Estimates for ideal, clean interfaces

NdZn (110)/ZnTiO3 (0001) stack by ML-r²SCAN+rVV10 (remark: this method failed a lab check: work of separation) -> separation work 1.9 J/m^2